Surrogate-model predictions

ML-hybrid DFT (HSE06) run on monoclinic ZrO₂, defect pair of a substitutional molybdenum impurity at the zirconium site and a substitutional niobium impurity at the zirconium site (Mo_Zr–Nb_Zr) (remark: shallow levels aren't counted) finished: transition level ε(0/-) measured from the VBM = 4.39 eV
ML-predicted hybrid DFT (HSE06) run on monoclinic HfO₂, defect pair of a substitutional rhenium impurity at the hafnium site and a substitutional zirconium impurity at the hafnium site (Re_Hf–Zr_Hf) finished: pairing energy (Re_Hf[-] + Zr_Hf[0] -> (Re_Hf-Zr_Hf)[-], isolated defects minus complex) = 0.03 eV
ML-estimated hybrid DFT (HSE06) run on diamond cubic Si, defect pair of a sodium interstitial and a vanadium interstitial finished: pairing energy (Naᵢ[+] + vanadiumᵢ[+] -> (Naᵢ-vanadiumᵢ)[2+], isolated defects minus complex) = -0.06 eV